Approximate values from a learned model for possibly hypothetical materials (not simulated directly).

When Ibam Ba2ZnAs2(010) on P-3m1 MgI2(0001) is calculated with ML-r2SCAN+rVV10 with HSE06 band edges, the hole barrier from the film into the substrate is 3.71 eV. We ran ML-DFT-r2SCAN on amorphous W0.67Nb0.13Fe0.11Cu0.09 (remark: a learned potential made the glass) and found that its energy of formation from the elements is 0.38 eV/atom. We ran ML-DFT-HSE06 on amorphous Pt51Mg31Sc18 oxide (remark: a learned potential made the glass) and found that its predicted band gap Eg including band-tail states is 4.05 eV. When LiTaO3(10−10) covered by Na(110) is calculated with ML-r2SCAN+rVV10 (remark: this method failed a lab check), the W_sep is 0.72 J/m². We ran ML-r2SCAN+U on a neutral v_{Zr} center in ZrVO3 [#148] (Zr-rich limit) and found that its energy of formation is 5.15 eV. When the VS2–1L-phosphorene interface is calculated with ML-r2SCAN+rVV10, the work of adhesion W_adh for rigid separation is 0.33 J/m². When Ni8SbP2 [#12] is calculated with ML-r2SCAN+rVV10, the shear modulus G is 57 GPa. When amorphous Si67Al28Y5 oxide is calculated with ML-DFT-r2SCAN (remark: a learned potential made the glass), the form. energy is -3.00 eV/atom.